Estimated by a model fitted to DFT

ML-r2SCAN+rVV10 predicts that marcasite-type CuSe2(010) covered by anti-ThCr2Si2-type Gd2BiO2(101) has a work of separation (WoS) of 1.3 J m-2.